The numbers that follow are not calculations or measurements: all are machine-learned estimates of what the specified method would give. Some random noise has been added.

In the case of the H_i defect at an interface site in the CuGa2/Si(111) stack (remark: an idealized interface), the segregation energy from surrogate r2SCAN is -0.5 eV.
For a system consisting of a substitutional Br dopant adjacent to a substitutional Na dopant in diamond cubic Si (#227), the surrogate HSE06 E_bind (energy cost of separating the pair) for neutral pair from neutral constituents is about 3.4 eV.
Surrogate r2SCAN | Ta(110) on YAlO3(100) (orthorhombic perovskite type) with hydrogen at a dose of 1.2e15 cm^-2 trapped beneath the film (remark: not checked against measurements) | relaxed separation energy per unit area | 1.35 J m-2
For the Nb(110)/ZrO2(101) (tetragonal zirconia structure) stack with 10.3 atoms/nm² of carbon between the layers (remark: this method failed a lab check: a work of adhesion's change between two substrates), the work of separation expected from surrogate r2SCAN+rVV10 is about 1.0 J m-2.
For Br on P's site next to interstitial N in zinc-blende GaP (F-43m), the binding energy (positive if they attract) (between neutral defects) expected from surrogate HSE06 is 2.0 eV.
For interstitial hydrogen added to a vacant site bordered by three Bi in substitutional positions in α-Ge (remark: all defects neutral), the surrogate HSE06 binding energy of the added interstitial is 2.2 eV.
Method: surrogate r2SCAN; property: relaxed adhesion energy (work per area to split the interface, minimized over which surface keeps the impurity); structure: Cr(110) in contact with N-terminated TaN(11-21) (ε-TaN structure) across an interface containing 4.3 atoms of aluminum per square nanometre (remark: not checked against measurements); value: 2.9 J m-2.
With surrogate HSE06, the full dissociation energy (cost of separating the cluster into a vacancy and individual dopants, all neutral) for the In3BiV cluster in diamond-cubic Ge (Fd-3m) is about 4.8 eV.
Next is an interstitial titanium atom trapped by a vacant site bordered by four Sn in substitutional positions in diamond-cubic germanium, where surrogate HSE06 puts the trap binding energy (last interstitial only, all species neutral, positive if trapped) at 2.2 eV.
Checked the surrogate r2SCAN segregation energy (energy change on moving the dopant from inside the semiconductor to its most stable interface site) for a single bismuth atom replacing Si at the plane of contact between Rh and Si(100) (remark: an idealized interface) and got about -0.91 eV.
For reference, the surrogate r2SCAN segregation energy per dopant atom for the CuGa2/Si(111) interface with one arsenic atom in place of a host Si atom (remark: an idealized interface) is about -0.89 eV.
We consider a film of In(101) on ZrO2(001) (tetragonal zirconia structure) with 1.3e15 sulfur atoms per square centimetre at the interface (remark: this method failed a lab check: a work of adhesion's change between two substrates), for which the surrogate r2SCAN+rVV10 relaxed interfacial work of separation is about 0.39 J m-2.
As for the first-neighbour pair formed by an empty Mo lattice site and copper on the Mo sublattice in ML MoS2, the binding energy (cost of moving the two defects far apart, all species neutral) with surrogate HSE06 comes out at 0.5 eV.
